Compound; Space group; Theory; VB spin-splitting coefficient α [eV Å]
HgNb2S4; Pnnm; ML-r2SCAN + SOC; 0.000
FrNa(NO3)2; C2/m; ML-r2SCAN + SOC; 0.000
K3Ba2Cr4IO19; P-1; ML-r2SCAN + SOC; 0.000
Cs2SrCeS4; P2/m; ML-r2SCAN + SOC; 0.000
PbSn3Nb4O12F4; P2/c; ML-r2SCAN + SOC; 0.000
Rb3Tl10CdBr7F8; P-4m2; ML-r2SCAN + SOC; 0.111
SrCdS2; Pnma; ML-r2SCAN + SOC; 0.000
C18H14Br4B2O6; P-1; ML-r2SCAN + SOC; 0.000
Cs2AgSb; Cmcm; ML-r2SCAN + SOC; 0.000
Ca7ZnGe7F44; Fm-3m; ML-r2SCAN + SOC; 0.000
Sr5Sn2P6; Pbam; ML-r2SCAN + SOC; 0.000
Rb3CaAl2H4Cl5; I4/m; ML-r2SCAN + SOC; 0.000
K4Ca3Cl10; I4/mmm; ML-r2SCAN + SOC; 0.000
C10H8AgP3O2; P2/c; ML-r2SCAN + SOC; 0.000
Ra5Sn2P6; Pbam; ML-r2SCAN + SOC; 0.000
PbGdInCl6; P-31c; ML-r2SCAN + SOC; 0.000